Approximate values from a learned model (not calculations):

Ti₂Se in P2₁/m; ML-r2SCAN; formation enthalpy -0.88 eV atom⁻¹
K₂Cu₂TiZnTe₄ in Amm2; ML-r2SCAN; formation enthalpy -0.72 eV atom⁻¹